Surrogate-model predictions

| crystal | system | method | result |
|---|---|---|---|
| α-Al2O3 | C_Al substitution next to a fluorine atom at an interstitial site | surrogate HSE06 | pair binding energy for a Fermi level at the valence band's top 0.5 eV |
| wurtzite GaN | B substituting for Ga with the O interstitial as its nearest neighbour | ML-predicted HSE06 | energy released by the reaction B_Ga(+1) + O_i(+1) → B_Ga–O_i(+2) 1.29 eV |
| α-quartz SiO2 | Hf in place of one Si atom beside Br replacing an O atom | surrogate HSE06 | energy lowering upon pairing, Br_O(+1) + Hf_Si(0) + h⁺ → Br_O–Hf_Si(+2) 0.94 eV |
| monoclinic HfO2 | vacancy of O next to interstitial Na | ML-estimated HSE06 | defect-pair binding energy for v_O(-1) + Na_i(+1) → v_O–Na_i(0) 1.16 eV |